Dy1 S4 Ta1 (space group P2/c), Zn_{Dy}
functional: an ML model of the study of a defect (r2SCAN, against HSE06's band edges)
remark: further charges may be stable
formation energy of the defect with the Fermi level at mid-gap, under growth conditions that favour it: 1.29 eV

ZnSiAsP (space group I212121), Li on Zn's site, in the growth that favours it most
functional: ML-r2SCAN with HSE06 band edges
remark: further charges may be stable
defect formation energy at mid-gap: 0.31 eV

LaZnPO (space group R-3m), La vacancy, in the growth that favours it most
functional: ML-r2SCAN with HSE06 band edges
remark: further charges may be stable
defect formation energy at mid-gap: 2.21 eV

Cs1 O12 Se2 Ta3 (space group P-3m1), vanadium-for-tantalum substitution, optimal growth conditions for forming the defect
functional: ML-r2SCAN with HSE06 band edges
remark: further charges may be stable
defect formation energy at mid-gap: 0.62 eV

Hg1 Mg1 Se2 (space group I-42d), Hg_{Mg}, optimal growth conditions for forming the defect
functional: ML-r2SCAN with HSE06 band edges
remark: further charges may be stable
defect formation energy at mid-gap: 0.01 eV

Bi2 Se3 (space group P21/c), Cr_{Bi}
functional: an ML model of the study of a defect (r2SCAN+rVV10, against HSE06's band edges)
remark: further charges may be stable
formation energy of the defect with the Fermi level at mid-gap, under growth conditions that favour it: 1.09 eV

Ag1 Ga1 S4 Si1 (space group P-1), Co_{Ga}, optimal growth conditions for forming the defect
functional: ML-r2SCAN with HSE06 band edges
remark: further charges may be stable
defect formation energy at mid-gap: 0.33 eV

Be2 Hg1 Mg1 Te4 (space group I-42m), Na_{Hg}, optimal growth conditions for forming the defect
functional: ML-r2SCAN with HSE06 band edges
remark: further charges may be stable
defect formation energy at mid-gap: 0.34 eV

Mg2 S2 Se1 Zn1 (space group Cmc21), Ba_{Se}, optimal growth conditions for forming the defect
functional: ML-r2SCAN with HSE06 band edges
remark: further charges may be stable
defect formation energy at mid-gap: 3.55 eV

P4 Zn1 (space group P41212), Si_{P}, optimal growth conditions for forming the defect
functional: ML-r2SCAN with HSE06 band edges
remark: further charges may be stable
defect formation energy at mid-gap: 0.70 eV

O2 Sn1 (space group Pbcn), Co_{Sn}, optimal growth conditions for forming the defect
functional: ML-r2SCAN with HSE06 band edges
remark: further charges may be stable
defect formation energy at mid-gap: 2.02 eV

monoclinic Ba2TiO4, H_{i}, optimal growth conditions for forming the defect
functional: ML-r2SCAN with HSE06 band edges
remark: further charges may be stable
defect formation energy at mid-gap: 0.75 eV

Ca3 Mg1 O4 (space group Cmmm), La_{Ca}, optimal growth conditions for forming the defect
functional: ML-r2SCAN with HSE06 band edges
remark: further charges may be stable
defect formation energy at mid-gap: -0.59 eV

Mo1 O6 Te2 (space group P2/m), Te_{i}, optimal growth conditions for forming the defect
functional: ML-r2SCAN with HSE06 band edges
remark: further charges may be stable
defect formation energy at mid-gap: 2.44 eV

Ga7 In1 Se11 (space group P1), V_{In}, optimal growth conditions for forming the defect
functional: ML-r2SCAN with HSE06 band edges
remark: further charges may be stable
defect formation energy at mid-gap: 0.15 eV

Ca2 O5 Y2 (space group C2/m), V_{O}, optimal growth conditions for forming the defect
functional: ML-r2SCAN with HSE06 band edges
remark: further charges may be stable
defect formation energy at mid-gap: -0.91 eV

BaGaF5 (space group P212121), Pr on Ba's site, in the growth that favours it most
functional: ML-r2SCAN with HSE06 band edges
remark: further charges may be stable
defect formation energy at mid-gap: -0.87 eV

O2 Rb1 Y1 (space group R-3m), O_{i}, optimal growth conditions for forming the defect
functional: ML-r2SCAN with HSE06 band edges
remark: further charges may be stable
defect formation energy at mid-gap: 2.10 eV

Ge2 S3 Se1 (space group Cm), S_{Se}, optimal growth conditions for forming the defect
functional: ML-r2SCAN+rVV10 with HSE06 band edges
remark: further charges may be stable
defect formation energy at mid-gap: -0.09 eV

Sr1 Te4 Zn3 (space group P-43m), Te_{i}, optimal growth conditions for forming the defect
functional: ML-r2SCAN+rVV10 with HSE06 band edges
remark: further charges may be stable
defect formation energy at mid-gap: 1.10 eV

BiGaO3 (space group Pm-3m), Cd on Bi's site, in the growth that favours it most
functional: ML-r2SCAN with HSE06 band edges
remark: further charges may be stable
defect formation energy at mid-gap: 0.43 eV

C2 Ca1 Cs2 O6 (space group R-3m), V_{C}, optimal growth conditions for forming the defect
functional: ML-r2SCAN with HSE06 band edges
remark: further charges may be stable
defect formation energy at mid-gap: 2.54 eV

Ag3AsS4 (space group P-1), Ag vacancy, in the growth that favours it most
functional: ML-r2SCAN+rVV10 with HSE06 band edges
remark: further charges may be stable
defect formation energy at mid-gap: 0.27 eV

C2 Ge1 Si1 (space group P3), H_{i}, optimal growth conditions for forming the defect
functional: ML-r2SCAN with HSE06 band edges
remark: further charges may be stable
defect formation energy at mid-gap: 2.51 eV

Li2InGaS4 (space group I-4), Li on In's site, in the growth that favours it most
functional: ML-r2SCAN with HSE06 band edges
remark: further charges may be stable
defect formation energy at mid-gap: 1.41 eV

C2 F4 S2 (space group Pbca), N_{S}
functional: an ML model of the study of a defect (r2SCAN+rVV10, against HSE06's band edges)
remark: further charges may be stable
formation energy of the defect with the Fermi level at mid-gap, under growth conditions that favour it: 2.44 eV

O3 Se1 (space group Pbcn), P_{O}, optimal growth conditions for forming the defect
functional: ML-r2SCAN with HSE06 band edges
remark: further charges may be stable
defect formation energy at mid-gap: 6.82 eV

chalcopyrite CuAlTe2, Al_{Cu}, optimal growth conditions for forming the defect
functional: ML-r2SCAN+rVV10 with HSE06 band edges
remark: further charges may be stable
defect formation energy at mid-gap: 2.11 eV

As1 Bi1 S3 (space group Pnma), V_{Bi}, optimal growth conditions for forming the defect
functional: ML-r2SCAN+rVV10 with HSE06 band edges
remark: further charges may be stable
defect formation energy at mid-gap: 0.90 eV

Be2SiO4 (space group Pnma), Si on Be's site, in the growth that favours it most
functional: ML-r2SCAN with HSE06 band edges
remark: further charges may be stable
defect formation energy at mid-gap: 1.91 eV

Mg2Ti3Se8 (space group P1), N on Se's site, in the growth that favours it most
functional: ML-r2SCAN with HSE06 band edges
remark: further charges may be stable
defect formation energy at mid-gap: 1.32 eV